Learned estimates of DFT results for real and hypothetical materials (not simulated directly):

formula  symmetry  case  functional  remark  result
InₓGa₁₋ₓAs (x = 0.125)/In₀.₁₂₅Al₀.₃₁₂₅Ga₀.₅₆₂₅As heterostructure grown on Zn₀.₆₂₅Cd₀.₃₇₅Se(001)  -  -  ML-HSE06 with spin–orbit coupling  this method failed a lab check  valence-band offset (In₀.₁₂₅Ga₀.₈₇₅As minus In₀.₁₂₅Al₀.₃₁₂₅Ga₀.₅₆₂₅As) 0.2 eV
α-barium pentafluoroaluminate  -  -  ML-r2SCAN  -  mh* 15 mₑ
Co4SbAs3  Pc  (100) surface  ML-RPBE  -  chlorine adsorption energy calculated with the RPBE functional -0.5 eV
SrMn(SO₄)₂  R3̄  -  ML-r²SCAN+U and HSE06  -  optical permittivity ε_opt 2.7
Zn (101̄0) contact to ML Bi₂Se₃  -  -  ML-r²SCAN+rVV10 with HSE06 band edges  this method failed a lab check  Ec − EF at the interface -0.8 eV
melt-quenched amorphous As₂₁Se₄₄Te₂₁V₁₄  -  -  ML-r²SCAN+rVV10  a learned potential made the glass  volumetric mass density 4.8 g/cc
Ca₃CdCl₈  R3̄m  Ca and Cd on each other's sites, charge: 0  ML-r²SCAN+rVV10  -  close anti-site pair energy -0.1 eV
Mg₃BiO₃Br₃  Pnma  -  ML-r2SCAN  -  ΔHf -2.1 eV/atom
NiCoCrNbO6  Pna21  -  ML-r²SCAN+rVV10  -  ΔHf -2.1 eV/atom
Mn3Sb2S6  Cmc21  -  ML-r²SCAN+rVV10  -  ΔHf -0.7 eV/atom
melt-quenched amorphous ZnO-WO₃-SiO₂ (27 mol% WO₃ and 12 mol% SiO₂, balance ZnO)  -  -  ML-r2SCAN  a learned potential made the glass  low-frequency dielectric constant 11
melt-quenched amorphous Si₀.₅₃Hf₀.₂₉Zr₀.₁₈OxNy (N/(N+O) = 0.47)  -  -  ML-r²SCAN+rVV10  a learned potential made the glass  Young's modulus 145 GPa